According to ML-r²SCAN, the Ta2Si/CdSe(000-1) metal-semiconductor junction has an interface energy per unit area of 0.92 J m⁻².
At the ML-r²SCAN level, Ge3Ni4O10 (#139) shows a high-frequency relative permittivity of 4.47.
At the ML-r2SCAN+U level, Cd and Mn on each other's sites in MnV6Cd14CoO24 (P4/mmm) (charge: 0) shows an energy required to interchange two atoms on nearby lattice sites of -0.15 eV.
At the ML-r²SCAN level, C7Fe2O7S2 (#62) (remark: without LO-TO splitting) shows an ω_max(Γ) of 2153 cm^-1.
At the ML-r²SCAN level, Al4CrFe5 (#123) shows an enthalpy of formation of -0.10 eV atom⁻¹.
At the ML-r2SCAN+rVV10 level, melt-quenched amorphous (La0.56Y0.44)2O3 (remark: a learned potential made the glass) shows a Young's modulus of elasticity of 87 GPa.
At the ML-HSE06 with spin–orbit coupling level, a MgTe0.375Se0.625/AlSb0.9375As0.0625 heterostructure, pseudomorphic on InAs(001) (remark: this method failed a lab check) shows a hole barrier from MgSe0.625Te0.375 into AlAs0.0625Sb0.9375 of -1.51 eV.
At the ML-r2SCAN+rVV10 level, melt-quenched amorphous antimony-selenium-sulfur (16 at.% Sb, 78 at.% Se and 6 at.% S) (remark: a learned potential made the glass) shows a volumetric mass density of 4.53 g/cm^3.
According to ML-r²SCAN, B2FeNi(012) surface (#59) has a work function Φ of 5.03 eV.
According to ML-r2SCAN+rVV10 with HSE06 band edges, an As-for-Sn substitution in BaS4SnZn (#43) (in the growth that favours it most) (remark: further charges may be stable) has a defect formation enthalpy with the Fermi energy at midgap of 0.80 eV.
According to ML-r2SCAN+rVV10 with HSE06 band edges, the TiN(001)/Sr-terminated SrHfO3(010) interface has an n-type Schottky barrier height of 1.14 eV.
According to ML-r2SCAN with HSE06's shift, melt-quenched amorphous IGO (Ga:In = 83:17) (remark: a learned potential made the glass; this method failed a lab check) has a predicted E_Tauc of 2.97 eV.